{"compound": "Nb2WRu5Si2", "space_group": "P4/mbm", "method": "ML-r2SCAN meta-GGA", "optical reflectivity R at 550 nm [%]": 56.0}
{"compound": "Li₃InCr₂S₆", "space_group": "C2/m", "method": "ML-r2SCAN meta-GGA", "mh* (DOS) [m_0]": 3.42}
{"compound": "Y₂Pd₄GaSi₃", "space_group": "P4̄m2", "method": "ML-r2SCAN meta-GGA", "speed of sound (longitudinal) [km s⁻¹]": 5.26}
{"compound": "Ti₂Pd₃Au₄", "space_group": "C2/m", "method": "ML-r2SCAN meta-GGA", "bulk modulus [GPa]": 176}
{"compound": "Ru₄ZnAl₃", "space_group": "Pmmm", "method": "ML-r2SCAN meta-GGA", "density of states at the Fermi level with spin-orbit coupling [per eV per atom]": 0.80}
{"compound": "Nb₂PdZn", "space_group": "Pmmm", "method": "ML-r2SCAN meta-GGA", "plasma frequency along the direction where it is lowest [eV]": 4.71}
{"compound": "KCuTiS3", "space_group": "Cmcm", "system": "Nb on Ti's site", "method": "ML-r2SCAN with HSE06 band edges", "remark": "further charges may be stable", "Ec − ε(+/0) [eV]": 0.35}
{"compound": "Ga2CrNbO8", "space_group": "Cmmm", "method": "ML-r2SCAN+U and HSE06", "sub-gap reflectivity R": 0.195}
{"compound": "orthorhombic GeF₂(100)/tetragonal Bi₂O₂Se(112), fit 4", "method": "ML-r2SCAN+rVV10", "interface dipole barrier [eV]": 0.59}
{"compound": "Hf₃Mn₂Co", "space_group": "P4/mmm", "method": "ML-r2SCAN meta-GGA", "Im ε_inter at ħω = 1.25 eV": 23.8}
{"compound": "TlAgRuCl6", "space_group": "P312", "method": "ML-r2SCAN+rVV10", "energy of formation including the spin-orbit interaction [eV per atom]": -0.82}
{"compound": "BaMgSn₂Se₄", "space_group": "Cmcm", "method": "ML-r2SCAN+rVV10", "elastic constant C11 [GPa]": 73}
{"compound": "SnBi2Se4", "space_group": "R-3m", "method": "ML-r2SCAN+SOC", "coefficient α of the SOC-induced valence-band spin splitting [eV Å]": 0.0000}
{"compound": "Zr₂BiTeAs", "space_group": "R3̄m", "method": "ML-r2SCAN+rVV10", "imaginary part of the relative permittivity at 633 nm": 14.5}
{"compound": "SrYMg3Ag3Rh2", "space_group": "P1", "method": "ML-r2SCAN meta-GGA", "average interband ε₂ between 800 and 2500 nm": 39.6}
{"compound": "Ca₄Te₃", "space_group": "I4̄3d", "method": "ML-r2SCAN+rVV10", "bulk modulus [GPa]": 40}
{"compound": "TlFrI₄", "space_group": "P2₁/c", "method": "ML-HSE06 hybrid DFT", "estimated band gap including spin-orbit coupling [eV]": 1.71}
{"compound": "CsUPo2", "space_group": "P63/mmc", "method": "ML-r2SCAN+rVV10", "F_vib(50 K) [meV/atom]": 10.6}
{"compound": "ordered BeHg₀.₅Cd₀.₅S₂", "space_group": "I4̄2m", "system": "evaluated at temperature T = 300 K", "method": "ML-r2SCAN meta-GGA", "lattice thermal conductivity along the c axis [W m⁻¹ K⁻¹]": 2.60}
{"compound": "RbSbF₄", "space_group": "Pbam", "system": "(0 3 1)-oriented surface, from the bulk band edges", "method": "ML-r2SCAN meta-GGA", "conduction band minimum below the vacuum level [eV]": 1.80}
{"compound": "Cs₂PuBr₄Cl₂", "space_group": "C2/m", "method": "ML-r2SCAN+U+rVV10", "energy offset ΔE to the next same-spin valence band [eV]": 0.099}
{"compound": "Y₂LaAl₃", "space_group": "R3̄m", "method": "ML-r2SCAN meta-GGA", "net spin moment [Bohr magnetons per atom]": 0.001}
{"compound": "Bi₂₄O₃₃(PO₄)₂", "space_group": "P222", "method": "ML-r2SCAN meta-GGA", "bulk modulus [GPa]": 58}
{"compound": "K₄Rb₂Ac₃Y₃Te₁₂", "space_group": "P4/mmm", "method": "ML-r2SCAN+rVV10 shifted to the HSE06 gap", "coefficient of direct absorption for 589 nm light [per μm]": 0.1}
{"compound": "BaZn2Tc2RhF17", "space_group": "R-3m", "method": "ML-r2SCAN meta-GGA", "estimated band gap including spin-orbit coupling [eV]": 2.11}
{"compound": "Y₃GaO₆", "space_group": "Cmc2₁", "system": "evaluated at temperature T = 300 K", "method": "ML-r2SCAN meta-GGA", "lattice thermal conductivity along the c axis [W m⁻¹ K⁻¹]": 7.3}
{"compound": "Ba₂BiAlTi₂O₉", "space_group": "Cmmm", "method": "ML-r2SCAN+SOC", "coefficient α of the SOC-induced valence-band spin splitting [eV Å]": 0.0000}
{"compound": "Ca₂PdMg₇", "space_group": "P4̄m2", "method": "ML-r2SCAN meta-GGA", "solar absorptance αs (opaque) [%]": 16.6}
{"compound": "Zn₈B₈AsP₃Ir₂₀", "space_group": "P1̄", "method": "ML-r2SCAN meta-GGA", "S-wave velocity VS [km s⁻¹]": 2.53}
{"compound": "YCoCu", "space_group": "Pnma", "method": "ML-r2SCAN meta-GGA", "theoretical density [g/cm^3]": 6.88}
{"compound": "TlLaSeS", "space_group": "P6₃mc", "method": "ML-r2SCAN+rVV10", "energy separation ΔE to the next valence band [eV]": 0.765}
{"compound": "LiSr₂InSn₂", "space_group": "Pnma", "method": "ML-r2SCAN meta-GGA", "elastic constant C13 [GPa]": 17}